crystal	symmetry	method	remark	result
melt-quenched amorphous Ga₀.₁₂Ge₀.₁₁Si₀.₁Te₀.₆₇	-	ML-r²SCAN+D3	a learned potential made the glass	ΔE_f -0.04 eV atom⁻¹
La0.5Y0.5ScO3/AgTaO3 on PbZrO3(001)	-	an ML model of a dielectric-dependent hybrid + spin-orbit coupling	this method failed a lab check	band offset CBM(AgTaO₃) − CBM(La₀.₅Y₀.₅ScO₃) -2.22 eV
β-Ga₂O₃ (001)/TaRu interface	-	ML-r2SCAN	-	interface energy E_int -0.25 J m-2
Ca₂NiS	R3̄m	ML-r²SCAN+rVV10	-	E_f -1.11 eV atom⁻¹